Surrogate-model predictions

| crystal | case | theory | remark | result |
|---|---|---|---|---|
| monoclinic ZrO2 | complex of substitutional Sr on the Zr site and Sb substituting for Zr at nearest-neighbour separation | ML-estimated HSE06 | shallow levels aren't counted | position of the +1/-1 level above the VBM 1.16 eV |
| α-quartz SiO2 | 1NN complex of a vacant O site with a single H interstitial | ML-predicted HSE06 | shallow levels aren't counted | ε(+1/0) − E_V 5.48 eV |